Values estimated by a neural network.

## Ca4MgBe7As8 in Cm, (100) facet
ML-r2SCAN+rVV10 results
surface energy: 0.87 J/m2